Estimated by a model fitted to DFT

2H-tungsten disulfide, defect pair of substitutional Be on the W site and substitutional P on the S site (BeW–PS) | ML-HSE06 (remark: shallow levels aren't counted) | ε(0/-1) − Ev 0.38 eV